Surrogate-model predictions

| compound | symmetry | case | functional | remark | ε(-3/-4) − Ev [eV] |
|---|---|---|---|---|---|
| monoclinic hafnium oxide | P21/c | manganese–fluorine complex (Mn_Hf–F_i) | ML-predicted HSE06 hybrid DFT | shallow levels aren't counted | 5.22 |